Q: What does ML-r2SCAN+rVV10 give for barium thiosilicate (Ama2)?
A: The predicted band gap is 3.49 eV.

Q: What does ML-r2SCAN+rVV10 give for a-Zn<sub>24</sub>Ge<sub>13.2</sub>Ti<sub>4.1</sub>O<sub>58.7</sub> (remark: a learned potential made the glass)?
A: The volumetric mass density is 4.98 g/cm^3.

Task: estimate the ML-HSE06 result for ordered Cs<sub>0.2</sub>K<sub>0.8</sub>I (Immm).
Answer: predicted band gap 4.89 eV

Task: estimate the ML-r2SCAN result for a-Ti<sub>14.1</sub>Hf<sub>13.8</sub>La<sub>6.5</sub>O<sub>65.6</sub> (remark: a learned potential made the glass).
Answer: static dielectric constant 23.4

Q: What does ML-r2SCAN give for AlSc<sub>2</sub>Li<sub>3</sub>Na<sub>3</sub>F<sub>15</sub>(111) surface (C2/c) (from the bulk band edges)?
A: The ionization potential (IP) is 8.78 eV.

Q: What does ML-r2SCAN+rVV10 give for Ba4N2IBr (R-3m)?
A: The m<sub>h</sub> is 2.07 m0.

Q: What does ML-r2SCAN with HSE06's shift give for amorphous silicon-tellurium-selenium (12 at.% Si, 16 at.% Te and 72 at.% Se) (remark: a learned potential made the glass; this method failed a lab check)?
A: The predicted E<sub>g</sub> (Tauc) is 1.19 eV.

Q: What does ML-r2SCAN give for Nb4Ru5Sn4 (P-43m)?
A: The Drude plasma frequency is 1.48 eV.

Q: What does ML-r2SCAN+rVV10 give for cubic rubidium selenide (110) with a cubic FeNi<sub>3</sub>(111) overlayer (remark: this method failed a lab check)?
A: The work of separation is 0.97 J m-2.

Task: estimate the ML-r2SCAN result for a-Ta<sub>14</sub>Al<sub>13.6</sub>Hf<sub>5.7</sub>O<sub>66.7</sub> (remark: a learned potential made the glass).
Answer: static dielectric constant 13.9

Task: estimate the ML-r2SCAN+rVV10 result for BL Hg<sub>3</sub>SbSe<sub>4</sub>I (remark: this method failed a lab check).
Answer: work of separation 0.339 J m-2

Q: What does ML-r2SCAN give for K3Y2ScS6 (C2/m)?
A: The optical dielectric constant is 4.65.